Learned estimates of DFT results for materials that may not exist (not first-principles results).

1. tetragonal Tl2MnSiTe4 (No. 121): ML-r2SCAN+rVV10 formation energy -0.35 eV/atom